Estimates, from a fitted model

Room-temperature ML-estimated band gap E_g of AgNi2ScSe4: 0.44 electron-volts
Room-temperature ML-estimated band gap E_g of CuGa₀.₁₅In₀.₈₅Te₂: 1.0 electron-volts
Room-temperature ML-estimated ionization energy of TeCl₂: 6.79 eV
Room-temperature ML-estimated volume per atom of Ba2Eu3Mg2Mn2O12: 12.84 Å^3
Room-temperature ML-estimated Debye temperature of Au₂₀YV₂: 154 K
Room-temperature ML-estimated thermal conductivity of InNi₄La: 15 W/(m K)
Room-temperature ML-estimated static dielectric constant of Sc₂K₃P₃O₁₂: 7.7
Room-temperature ML-estimated thermal conductivity of WRhYO₆: 5.4 W/(m K)
Room-temperature ML-estimated band gap E_g of IrCeO₄: 0.9 electron-volts
Room-temperature ML-estimated bulk modulus of NiHf₂NaF₁₁: 46 gigapascals
Room-temperature ML-estimated band gap E_g of MoS₁.₃₄O₀.₆₆: 1.8 electron-volts
Room-temperature ML-estimated band gap E_g of Cs₂Na₂Ir₀.₉Pt₀.₁O₄: 0.04 electron-volts
Room-temperature ML-estimated band gap E_g of Mg2YInS5: 2.7 electron-volts
Room-temperature ML-estimated thermal conductivity of BeSr₈As₇: 1.1 W/(m K)